Fm-3m BaF2(110) on F-43m BAs(111)B by ML-r²SCAN+rVV10 with HSE06 band edges => valence offset (film less substrate) -3.38 eV
C2/c Nb2O5(111) on Pnma SnS(100) by ML-r²SCAN+rVV10 with HSE06 band edges => valence offset (film less substrate) -3.33 eV